Surrogate-model predictions for real and hypothetical materials

- Eu3Mn3W4O19 in C2/c, #15: ML-r2SCAN+U S-wave velocity VS 2.66 km s⁻¹
- AcNi2AsN in Cmcm: ML-r²SCAN S-wave velocity VS 2.70 km s⁻¹
- LaTiPt2 in Amm2, #38: ML-r²SCAN S-wave velocity VS 1.62 km s⁻¹
- C10H12Cl10S8 in P-1: ML-r2SCAN+rVV10 S-wave velocity VS 1.62 km s⁻¹
- Zr3B2P5Ir25 in Amm2, #38: ML-r²SCAN S-wave velocity VS 2.73 km s⁻¹
- ZnBeTe2 in P-1, #2: ML-r²SCAN S-wave velocity VS 2.20 km s⁻¹
- ZnGa7 in Fm-3m, #225: ML-r²SCAN S-wave velocity VS 1.103 km s⁻¹
- Ag6AuZn in Pmm2, #25: ML-r²SCAN S-wave velocity VS 1.57 km s⁻¹